Machine-learning estimates, not calculations

Crystal  Symmetry  Case  Theory  Remark  Result
monoclinic gallium oxide  -  Ti-Y pair (Ti_Ga–Y_Ga)  ML-HSE  -  binding energy (positive if they attract) (Ti_Ga(+1) + Y_Ga(0) → Ti_Ga–Y_Ga(+1)) 0.14 eV
HfSiO4  I41/amd  Cu on Si's site next to N on O's site  ML-predicted HSE  shallow levels aren't counted  transition level above valence band (-3/-4) 4.92 eV
wurtzite aluminum nitride  P6₃mc  Nb-Cl pair (Nb_Al–Clᵢ)  ML-HSE  shallow levels aren't counted  transition level below conduction band (+3/+2) 3.85 eV
diamond cubic silicon  Fd-3m  Au-Re pair (Au_Si–Re_Si)  ML-predicted HSE  -  binding energy (positive if they attract) (Au_Si(-1) + Re_Si(0) → Au_Si–Re_Si(-1)) 1.85 eV
monoclinic hafnium oxide  -  P-Li pair (P_Hf–Liᵢ)  ML-estimated HSE  shallow levels aren't counted  transition level above valence band (+2/0) 3.81 eV
4H-silicon carbide  P6₃mc  interstitial W (Wᵢ) diffusion, net charge +4  estimated HSE  -  migration barrier 2.4 eV
wurtzite gallium nitride  -  P-Ni pair (P_N–Niᵢ)  ML-HSE  -  binding energy (positive if they attract) (between neutral defects) 0.26 eV
sapphire (alumina)  -  Ti-W pair (Ti_Al–W_Al)  ML-HSE  -  binding energy (positive if they attract) (between neutral defects) 0.52 eV
zincblende cadmium telluride  F-43m  diffusion of Cd-site Hf via Cd vacancies, net charge 0  ML-estimated r²SCAN  -  migration barrier 1.6 eV
bixbyite yttrium oxide  Ia-3  interstitial Na (Naᵢ) diffusion, singly positive  estimated HSE  -  migration barrier 1.4 eV
bixbyite indium oxide  Ia-3  interstitial Nb (Nbᵢ) diffusion, net charge +4  surrogate r²SCAN  -  migration barrier 1.69 eV
wurtzite zinc oxide  -  Be-Ni pair (Be_Zn–Niᵢ)  ML-HSE  -  binding energy (positive if they attract) (Be_Zn(0) + Ni_i(+1) → Be_Zn–Ni_i(+1)) 0.47 eV